Properties predicted by machine learning

| formula | space group | method | remark | result |
|---|---|---|---|---|
| SnGaZnO$_{x}$ glass (Sn:Ga:Zn = 40:32:28) | - | ML-r2SCAN+rVV10 | a learned potential made the glass | formation energy relative to the pure elements -1.79 eV atom⁻¹ |
| C9 Os4 Sc7 | Cmme | ML-DFT (r2SCAN) | - | estimated E$_{gap}$ 0.00 eV |
| Ge–Te–Se glass (32 at.% Ge, 54 at.% Te and 14 at.% Se) | - | ML-hybrid DFT (HSE06) | a learned potential made the glass | estimated gap without tail states 1.34 eV |
| Ca4 Rh3 | C2/c | ML-DFT (r2SCAN) | - | shear modulus of elasticity 21.7 GPa |
| Cr4 Sc1 Ta1 | P6$_{3}$/mmc | ML-DFT (r2SCAN) | - | ρ(300 K) 28.3 μΩ·cm |
| Al2MgIrO6 | P21/c | ML-DFT (r2SCAN) | - | bulk modulus B 199 GPa |
| Be1 Cs1 S3 Sc1 | Cmcm | ML-r2SCAN+rVV10 | - | m$_{e}$* 0.80 mₑ |
| Ag(PH3)CP | Pbcm | ML-r2SCAN+rVV10 | - | m$_{e}$* 0.53 mₑ |